All results below come from a machine-learned surrogate that estimates what the named method would give; none is a calculation or measurement. Some random noise has been added.

In surrogate hybrid DFT (HSE06), the pair binding energy (neutral pair from neutral constituents, energy cost of separating the pair) associated with As on O's site next to interstitial Pd in alpha-quartz GeO2 (P3121) is 3.3 eV.
Here the separation energy per unit area (after relaxation, impurity kept on the side that minimizes the energy) for MoSi-terminated Mo₃Si(001) (A15 type) coated with Cu(111), with S at 1/2 monolayer coverage at the boundary (remark: not checked against measurements) is given by surrogate DFT (r2SCAN) as about 1.2 J/m².
Applied to the Y-Co pair (YSi–CoGe) in zinc-blende Si<sub>0.5</sub>Ge<sub>0.5</sub> (F-43m, ordered alloy), surrogate hybrid DFT (HSE06) gives the pairing energy for neutral defects (energy released on pairing) as 1.75 eV.
For an interface between Nb₃Ge and Si(100) containing a single Co interstitial (remark: an idealized interface), surrogate DFT (r2SCAN) gives the segregation energy per dopant atom as -2.2 eV.
With the surrogate hybrid DFT (HSE06) functional, the complex binding energy for neutral pair from neutral constituents (positive = bound) for a Br_O-Sb_O pair in rhombohedral AlLaO₃ works out to about 2.9 eV.
Result for substitutional Nb paired with Pd at an interstitial site (Nb_Si–Pdᵢ) in Si (silicon), surrogate hybrid DFT (HSE06) level, binding energy (positive if they attract) (between neutral defects): 1.6 eV.
At the surrogate hybrid DFT (HSE06) level, the association energy (neutral pair from neutral constituents, positive means attraction) for the Taᵢ–Sc_Si pair in zinc blende SiGe (an ordered alloy) is about 2.3 eV.
For an interface between Os and Si(110) containing As on a host lattice site (remark: an idealized interface), we find the surrogate DFT (r2SCAN) bulk-to-interface transfer energy (dopant energy at the best interface site minus that in the semiconductor) to be about -0.8 eV.
In this work, the pair binding energy (positive if bound) for neutral defects for a defect pair of a substitutional Na impurity at the In site and interstitial Co in indium gallium zinc oxide (InGaZnO4) (P2/m, an ordered alloy) at the surrogate hybrid DFT (HSE06) level is about 3.9 eV.
Going by surrogate hybrid DFT (HSE06), the binding energy of the complex (neutral pair from neutral constituents, energy cost of separating the pair) for a complex of molybdenum at an interstitial site and copper at an interstitial site in wurtzite BeO should be about 0.2 eV.
With exchange and correlation described by surrogate hybrid DFT (HSE06), the binding energy E_b (energy released on pairing) for neutral pair from neutral constituents for the vacancy-Sr pair (V_Ge–Sr_Ge) in rutile GeO2 (P4_2/mnm) is about 1.58 eV.
This section concerns the Cr-N pair (Cr_i–N_i) in Ge, whose association energy for neutral defects (> 0 is attractive) in surrogate hybrid DFT (HSE06) is about 2.5 eV.
Based on surrogate hybrid DFT (HSE06), the binding energy (positive if they attract) (between neutral defects) for S on Ge's site next to Sb on Si's site in zinc-blende SiGe (F-43m, an ordered alloy) is estimated at 1.0 eV.
